Properties predicted by machine learning (not first-principles results):

Calculations on triclinic KCsSi4S9 in P1, No. 1 (at 300 K) with ML-r²SCAN yield a wave-like tunneling share of κL in percent of 28.1. Calculations on triclinic Pd8Ca3BaO12 in P-1, No. 2 (at 300 K) with ML-r2SCAN+U yield a wave-like tunneling share of κL in percent of 10.0. With ML-r2SCAN+rVV10, we obtain for tetragonal ordered CdTe0.2Se0.8 in I-4m2, No. 119 (at 300 K) a wave-like tunneling share of κL in percent of 3.9. With ML-r²SCAN, we obtain for Na2SrSiO4 in P3121 (at 300 K) a wave-like tunneling share of κL in percent of 27.5. With ML-r²SCAN, we obtain for La3Hf3GaNi3S13 in P63 (at 300 K) a wave-like tunneling share of κL in percent of 15.8. Calculations on monoclinic AlCoF5 in C2/m, No. 12 (at 300 K) with ML-r2SCAN+U yield a wave-like tunneling share of κL in percent of 8.9. With ML-r²SCAN, we obtain for tetragonal HgBaS2 in I4/mcm, No. 140 (at 300 K) a wave-like tunneling share of κL in percent of 8.9. With ML-r²SCAN, we obtain for rhombohedral ordered Mg2Ge0.5Sn0.5 in R-3m, No. 166 (at 300 K) a wave-like tunneling share of κL in percent of 3.4.